crystal; symmetry; system; theory; result
Sr2CdTe2S; Cmc21; -; ML-r2SCAN+rVV10; isotropic average of the lattice thermal conductivity tensor at 300 K without isotopic disorder (phonon Boltzmann equation, r2SCAN meta-GGA) 1.1 W/m·K
CaGe5Te2Se6; No. 163; temperature: 300; ML-r2SCAN+rVV10; isotropic average of the lattice thermal conductivity tensor at 300 K without isotopic disorder (phonon Boltzmann equation, r2SCAN meta-GGA) 1.8 W/m·K
Co2BiSb3S8; No. 11; -; ML-r2SCAN+rVV10; isotropic average of the lattice thermal conductivity tensor at 300 K without isotopic disorder (phonon Boltzmann equation, r2SCAN meta-GGA) 1.4 W/m·K
MgSm2O4; No. 10; -; ML-r2SCAN; isotropic average of the lattice thermal conductivity tensor at 300 K without isotopic disorder (phonon Boltzmann equation, r2SCAN meta-GGA) 3 W/m·K
Lu8Hf3Se18; No. 8; -; ML-r2SCAN; isotropic average of the lattice thermal conductivity tensor at 300 K without isotopic disorder (phonon Boltzmann equation, r2SCAN meta-GGA) 2.6 W/m·K
RbLiCuPO4; P32; -; ML-r2SCAN; isotropic average of the lattice thermal conductivity tensor at 300 K without isotopic disorder (phonon Boltzmann equation, r2SCAN meta-GGA) 1.1 W/m·K
Mn6As2Te3; No. 67; T/K = 300; ML-r2SCAN; kL (no isotope scattering) 1.6 W/m·K
Ni5SnO4(BO3)2; No. 10; temperature: 300; ML-r2SCAN; isotropic average of the lattice thermal conductivity tensor at 300 K without isotopic disorder (phonon Boltzmann equation, r2SCAN meta-GGA) 13 W/m·K
LuBi2O4Br; No. 123; -; ML-r2SCAN+rVV10; isotropic average of the lattice thermal conductivity tensor at 300 K without isotopic disorder (phonon Boltzmann equation, r2SCAN meta-GGA) 7 W/m·K
Hg2TiO4; No. 164; -; ML-r2SCAN+D4; isotropic average of the lattice thermal conductivity tensor at 300 K without isotopic disorder (phonon Boltzmann equation, r2SCAN meta-GGA) 2.8 W/m·K
Cs2GeTe3; C2/m; -; ML-r2SCAN; isotropic average of the lattice thermal conductivity tensor at 300 K without isotopic disorder (phonon Boltzmann equation, r2SCAN meta-GGA) 0.27 W/m·K
Cs2RbTaPo4; C2/m; at 300 K; ML-r2SCAN+rVV10; kL (no isotope scattering) 0.25 W/m·K
MnNbO5; Cm; at 300 K; ML-r2SCAN+U; kL (no isotope scattering) 5 W/m·K
KLi2BN2; No. 139; T/K = 300; ML-r2SCAN; kL (no isotope scattering) 4 W/m·K
Cu3NbTe4; No. 215; T/K = 300; ML-r2SCAN+rVV10; kL (no isotope scattering) 6 W/m·K
FrLi3Cl4; Cmcm; temperature: 300; ML-r2SCAN; isotropic average of the lattice thermal conductivity tensor at 300 K without isotopic disorder (phonon Boltzmann equation, r2SCAN meta-GGA) 1.0 W/m·K
Al2SnP2PbO11; No. 14; T/K = 300; ML-r2SCAN; kL (no isotope scattering) 2.4 W/m·K
LiBe2AlS4; No. 176; T/K = 300; ML-r2SCAN; kL (no isotope scattering) 21 W/m·K
HfAg18B2SeS13; No. 164; T/K = 300; ML-r2SCAN+rVV10; kL (no isotope scattering) 0.3 W/m·K
PaTaCo2Ni4O12; No. 146; T/K = 300; ML-r2SCAN+U; kL (no isotope scattering) 9 W/m·K
KYHf3CN4; R-3m; temperature: 300; ML-r2SCAN; isotropic average of the lattice thermal conductivity tensor at 300 K without isotopic disorder (phonon Boltzmann equation, r2SCAN meta-GGA) 14 W/m·K
H30C19N10O3; P21; at 300 K; ML-r2SCAN+U; kL (no isotope scattering) 1.2 W/m·K
Rb6Mg3FePS6; No. 36; -; ML-r2SCAN+rVV10; isotropic average of the lattice thermal conductivity tensor at 300 K without isotopic disorder (phonon Boltzmann equation, r2SCAN meta-GGA) 1.1 W/m·K
β-RbCuC2; -; T/K = 300; ML-r2SCAN; kL (no isotope scattering) 7 W/m·K